Predictions of a model fitted to DFT for real and hypothetical materials (not calculations):

[ML-r2SCAN and r2SCAN+rVV10] CsScZnTe3 (Cmcm): total (electronic + ionic) dielectric constant = 14.0
[ML-r2SCAN] Sr2ScAsO6 (Fm-3m): total (electronic + ionic) dielectric constant = 21.1